Surrogate-model predictions

surrogate r2SCAN+rVV10 gives Rh (111) on LaScO3 (010) (orthorhombic perovskite structure) (remark: this method failed a lab check: a work of adhesion's change between two substrates) a separation work of 1.58 J m⁻².
surrogate r2SCAN+rVV10 predicts that Fm-3m BaSe(100) on P63mc ZnO(0001)A has an ideal work of separation (W_sep) of 0.98 J m⁻².